Neural-network predictions for possibly hypothetical materials.

GaIrS (No. 31) by ML-r2SCAN -> electronic permittivity 17
film of a-SnSrO3 on InAs by ML-r²SCAN with hybrid band edges (remark: a learned potential made the glass; this method failed a lab check) -> electron barrier 1.4 eV
VB on SiGe(001) by ML-r2SCAN -> interface energy 2.1 J/m²
interface of AlAs with AlxGa1−xAs (x = 0.8125), strained to GaAs (110) by ML-HSE06 + spin-orbit coupling (remark: this method failed a lab check) -> electron barrier from the first layer into the second 0.1 eV
La2MnInSe5 (Cmc21), (011) surface by ML-r²SCAN+rVV10 -> work function 4.6 eV
NbSe2/1L-α-In2Se3 (tetrahedral In down) junction by ML-r²SCAN+rVV10 with HSE06 band edges (remark: this method failed a lab check) -> electron barrier 1.3 eV
Sr2BeSb2 (No. 62), at 300 kelvin by ML-r²SCAN+rVV10 -> isotopically pure lattice thermal conductivity 2.2 W/(m K)
Cu2O (111) covered by Ru (0001) by ML-r²SCAN+rVV10 with HSE06 band edges -> electron barrier 1.0 eV
CsK2Rb3Pr2Sm4O12 (No. 187) by ML-r2SCAN -> hole mass 3 m_e
Rh on an AlSb (110) substrate by ML-r2SCAN -> interface energy -1.3 J/m²
Na2In2S3 (No. 12) by ML-r2SCAN (remark: without LO-TO splitting) -> top optical phonon 316 cm-1
Sr-terminated SrHfO3 (010) covered by Zn (0001) by ML-r²SCAN+rVV10 with HSE06 band edges -> electron barrier 2.4 eV
C4H14Cl2N2Re (No. 176) by ML-r²SCAN+rVV10 -> mean electron mass 21 m_e
Mg5ZnGaNi (No. 194) by ML-revTPSS -> predicted band gap 0.0 eV
MnMg30GeO32 (No. 123), at 300 kelvin by ML-r2SCAN -> isotopically pure lattice thermal conductivity 21 W/(m K)
TaN-terminated Ta2N (11−21) covered by Pb (001) by ML-r²SCAN+rVV10 (remark: this method failed a lab check) -> work of separation 1.8 J/m²